Estimated by a model fitted to DFT

## TiSi₂(010) [Cmcm] with a tetragonal CuAu(001) overlayer
surrogate r²SCAN+rVV10 results
work of separation: 3.6 J/m²

## Pnma BaCl2(001) on Fm-3m KH(100)
surrogate r²SCAN+rVV10 results
work of separation: 0.36 J/m²

## tetragonal BiOF(001) with an orthorhombic Y₃TaO₇(010) overlayer
surrogate r²SCAN+rVV10 results
work of separation: 0.96 J/m²

## cubic ScNiBi(110) with a rhombohedral Y₂C(0001) overlayer
surrogate r²SCAN+rVV10 results
remark: this method failed a lab check: work of separation
work of separation: 2.25 J/m²

## Ca(001) on RuB2(110) (ruthenium diboride structure)
surrogate r²SCAN+rVV10 results
remark: this method has passed no lab check, and failed one on pairs that react
work of separation: 2.46 J/m²

## trigonal Nd₂O₂S(0001) with a hexagonal SrPd₅(101̄0) overlayer
surrogate r²SCAN+rVV10 results
remark: this method failed a lab check: work of separation
work of separation: 1.36 J/m²

## Fm-3m VN(100) on P6/mmm ThNi2(10-11)
surrogate r²SCAN+rVV10 results
work of separation: 2.27 J/m²

## Ta-terminated Ta₂N(101̄1) (ε-Fe2N type)/Mg(0001) interface
surrogate r²SCAN+rVV10 results
remark: this method has passed no lab check, and failed one on pairs that react
work of separation: 2.84 J/m²

## tetragonal FePd(101) with a hexagonal Mg(0001) overlayer
surrogate r²SCAN+rVV10 results
work of separation: 2.8 J/m²

## fcc Cu(110) with a tetragonal Y₂BiO₂(103) overlayer
surrogate r²SCAN+rVV10 results
work of separation: 1.6 J/m²

## cubic NiAl(110) with an orthorhombic ZrPtGe(100) overlayer
surrogate r²SCAN+rVV10 results
work of separation: 3.25 J/m²

## body-centered cubic Nb(110) with a hexagonal YGa₂(101̄1) overlayer
surrogate r²SCAN+rVV10 results
work of separation: 3.04 J/m²

## cubic RbH(110) with a tetragonal V₃B₂(201) overlayer
surrogate r²SCAN+rVV10 results
remark: this method failed a lab check: work of separation
work of separation: 1.38 J/m²

## orthorhombic AlGaN₂(100) [wurtzite (11-20)] with a rhombohedral Ni₃S₂(213̄1) overlayer
surrogate r²SCAN+rVV10 results
remark: this method failed a lab check: work of separation
work of separation: 0.83 J/m²

## cubic Cs₂PbCl₆(100) with a C49 ZrSi₂(010) overlayer
surrogate r²SCAN+rVV10 results
remark: this method failed a lab check: work of separation
work of separation: 0.63 J/m²

## cubic Li₂AgSb(110) with a cubic RuGe(110) overlayer
surrogate r²SCAN+rVV10 results
work of separation: 1.58 J/m²

## TiAl3-type NbGa₃(112) with a face-centered cubic Rh(100) overlayer
surrogate r²SCAN+rVV10 results
work of separation: 4.84 J/m²

## calcium ferrite-type SrIn₂O₄(100) with a face-centered cubic Pt(110) overlayer
surrogate r²SCAN+rVV10 results
remark: this method failed a lab check: work of separation
work of separation: 2.15 J/m²

## Al3Sc(111) on N-ended Ta2N(11−21) (ε-Fe2N structure)
surrogate r²SCAN+rVV10 results
remark: this method has passed no lab check, and failed one on pairs that react
work of separation: 2.39 J/m²

## tetragonal ZnP₂(001) with a tetragonal Nb₄N₅(001) overlayer
surrogate r²SCAN+rVV10 results
remark: this method failed a lab check: work of separation
work of separation: 1.12 J/m²

## cubic PbS(110) with a tetragonal Cu₂CdGeSe₄(001) overlayer
surrogate r²SCAN+rVV10 results
work of separation: 0.62 J/m²

## Mo(110) on Ga2O3(11−20) (corundum structure)
surrogate r²SCAN+rVV10 results
remark: this method failed a lab check: a work of adhesion's change between two substrates
work of separation: 2.79 J/m²

## half-Heusler NbFeSb(110) with a rhombohedral RbLaS₂(101̄4) overlayer
surrogate r²SCAN+rVV10 results
work of separation: 1 J/m²

## Nb₂C(011̄1) (anti-CdI2 type)/Ga(010) interface
surrogate r²SCAN+rVV10 results
remark: this method has passed no lab check, and failed one on pairs that react
work of separation: 2.77 J/m²